a-GaTeSe (atomic ratio Ga:Te:Se = 7:92:1) by ML-r2SCAN+rVV10 (remark: a learned potential made the glass) -> Young's modulus 19.6 GPa
As$_{3}$Sb$_{2}$Sc$_{6}$Te (space group C2/m) by ML-r2SCAN -> shear modulus 52 GPa
SbScSe$_{3}$ (space group Fddd) by ML-r2SCAN+rVV10 -> bulk modulus 38.3 GPa
GaAs(110)/Sr$_{2}$NBr(0001) heterointerface, lattice match 2 by ML-r2SCAN+rVV10 with HSE06 band edges -> valence offset (film less substrate) 0.77 eV
As$_{3}$Ni$_{4}$Te$_{5}$ (space group R3) by ML-HSE06 -> predicted band gap 0.00 eV
C$_{11}$H$_{18}$INO (space group P$\bar{1}$), native C interstitial ($\mathrm{C_{i}}$) by ML-r2SCAN with HSE06 band edges (remark: further charges may be stable) -> transition level above valence band (+1/0) 1.33 eV
β-Ga$_{2}$O$_{3}$($\bar{2}$01)/Ti$_{3}$Rh$_{5}$ interface by ML-r2SCAN with HSE06 band edges (remark: this method failed a lab check) -> electron barrier 0.04 eV
a-Al–Si–Sr–O (31.1 at.% Al, 4.8 at.% Si, 4 at.% Sr and 60.2 at.% O) by an ML model of a learned potential -> density 3.02 g/cm³
β-Al1.5In0.5O3/β-Al0.5Ga1.5O3 on β-Al0.5Ga1.5O3(010) by an ML model of a dielectric-dependent hybrid + SOC (remark: this method failed a lab check) -> electron barrier from the first layer into the second -0.27 eV
Sr5Zn2Bi (space group I4/mcm) by ML-r2SCAN, from the Fermi surface -> mean plasma frequency 1.86 eV
B$_{6}$MgO$_{12}$Sr$_{2}$ (0001) (space group R$\bar{3}$), from the bulk band edges by ML-r2SCAN -> ionization energy 5.73 eV
GaLaO$_{5}$Sr$_{2}$ (space group Fmmm), neutral missing O atom ($\mathrm{V_{O}}$), O-rich chemical potentials by ML-r2SCAN -> defect formation energy 4.88 eV
HgO$_{4}$Y$_{2}$ (space group C2/m) by ML-r2SCAN -> hole mass 3.21 m_e
AsCsS$_{5}$Sn (space group Pbam), T = 300 K by ML-r2SCAN+rVV10 -> isotopically pure lattice thermal conductivity 0.56 W/(m K)
RbSbTe$_{2}$ (space group P$\bar{6}$2m) by ML-HSE06 -> predicted band gap 1.11 eV
YLuZr4V2O16 (space group C2/m) by ML-r2SCAN+rVV10 -> bulk modulus 156 GPa
InP$_{1-x}$Sb$_{x}$ (x = 0.3125)/ZnS$_{1-x}$Se$_{x}$ (x = 0.625) heterojunction grown on AlAs$_{0.125}$Sb$_{0.875}$(001) by ML-HSE06 + SOC (remark: this method failed a lab check) -> electron barrier from the first layer into the second 0.25 eV
AuLa$_{6}$Sn$_{2}$ (20$\bar{2}$1) (space group P$\bar{6}$2m) by ML-r2SCAN -> work function 2.96 eV
Pb(001) on Si2N2O(010) (sinoite structure) by ML-r2SCAN+rVV10 (remark: this method failed a lab check) -> work of separation 0.84 J/m²
BaNa$_{6}$O$_{6}$Sn$_{2}$ (space group R$\bar{3}$) by ML-r2SCAN -> mean electron mass 1.11 m_e
a-Si–B–O–N (32.6 at.% Si, 3.6 at.% B, 50.4 at.% O and 13.4 at.% N) by ML-r2SCAN+rVV10 (remark: a learned potential made the glass) -> formation energy -2.45 eV/atom
crystalline Zr$_{3}$W electrode on a-ZrO$_{2}$, interfacial oxygen 7 nm⁻² by ML-r2SCAN (remark: a learned potential made the glass; this method failed a lab check) -> effective work function 3.56 eV
NiPd$_{2}$Sn$_{3}$ (110) (space group I$\bar{4}$2d) by ML-RPBE -> adsorption energy of CH3 by RPBE 0.91 eV
Ni$_{3}$Si$_{2}$Y$_{2}$ (space group C2/m) by ML-HSE06 -> predicted band gap 0.00 eV
Ir$_{4}$MgNb (111) (space group P2/c) by ML-r2SCAN -> surface energy 2.37 J/m2
As$_{4}$FeMn$_{3}$ (31$\bar{1}$) (space group P2/m) by ML-r2SCAN -> adsorption energy of H by r2SCAN -0.05 eV
CuGe$_{6}$Ni$_{3}$ (space group I4/mmm) by ML-PBEsol -> bulk modulus 127 GPa
Zn2CdTe2Se (space group Cmc21), Se vacancy by ML-HSE06 (remark: further charges may be stable) -> transition level above valence band (+1/0) 0.71 eV
CsMgPO$_{4}$·6H$_{2}$O (space group P6$_{3}$mc) by ML-HSE06 -> electronic permittivity 2.24
cobalt monogermanide (210) (space group P2$_{1}$3) by ML-r2SCAN -> work function 4.67 eV
AsCoCrV (space group F$\bar{4}$3m) by ML-r2SCAN -> plasma frequency 2.98 eV
iridium (space group Fm$\bar{3}$m), As in dilute solid solution by ML-r2SCAN -> heat of solution from its element 1.61 eV